Values estimated by a neural network for known or invented materials (not calculations)

Sr2YCo3O8 (P4/mmm) was studied in ML-r2SCAN+U, where its enthalpy of formation equals -2.26 eV/atom.